Machine-learning estimates (not first-principles results):

interface between W(110) and B-terminated ReB2(0001) by ML-r²SCAN+rVV10 (remark: this method failed a lab check) → interfacial cleavage energy 4.86 J/m²